Surrogate-model predictions

estimated r²SCAN+rVV10 run on C2/c Cu6Sn5(001) on Pnma NaMgF3(001) (remark: this method failed a lab check: work of separation) finished: W_sep = 0.47 J/m^2
estimated r²SCAN+rVV10 run on P4/mmm MnGa(001) on Fm-3m CsF(100) (remark: this method failed a lab check: work of separation) finished: W_sep = 0.2 J/m^2
estimated r²SCAN+rVV10 run on hexagonal PtSn (10-10) covered by C40 TaGe2 (10-10) finished: W_sep = 2.34 J/m^2
estimated r²SCAN+rVV10 run on Fd-3m ZrW2(110) on Pm-3m PrHg(110) finished: W_sep = 3.09 J/m^2
estimated r²SCAN+rVV10 run on trigonal SrMg2Sb2 (10-11) covered by orthorhombic Ca2Si (100) finished: W_sep = 0.97 J/m^2
estimated r²SCAN+rVV10 run on Hf-terminated SrHfO3 (101) with a CoAl (110) overlayer (remark: this method failed a lab check: a work of adhesion's change between two substrates) finished: W_sep = 1.72 J/m^2
estimated r²SCAN+rVV10 run on tetragonal TiGa3 (112) covered by cubic Yb (110) finished: W_sep = 1.82 J/m^2
estimated r²SCAN+rVV10 run on orthorhombic RuB2 (110) covered by cubic TmAu (110) finished: W_sep = 3.2 J/m^2
estimated r²SCAN+rVV10 run on monoclinic SrSiO3 (10-1) covered by rhombohedral Bi2Te2Se (0001) finished: W_sep = 0.27 J/m^2
estimated r²SCAN+rVV10 run on tetragonal NbAs (101) covered by tetragonal FePt (001) finished: W_sep = 3.93 J/m^2
estimated r²SCAN+rVV10 run on tetragonal Y2BiO2 (001) covered by AlB2-type YSi2 (10-11) finished: W_sep = 1.9 J/m^2
estimated r²SCAN+rVV10 run on monoclinic MgWO4 (110) covered by cubic InP (110) finished: W_sep = 0.45 J/m^2